Estimated by a model fitted to DFT

VH₂(110)/Sn(100) junction by estimated r²SCAN+rVV10 → work of separation 1.5 J/m²